Estimated by a model fitted to DFT

N on O's site next to a vacancy of Hf in HfO2 in Pca21 was studied in estimated HSE06, where its binding energy (positive if they attract) (between neutral defects) equals 4.45 eV.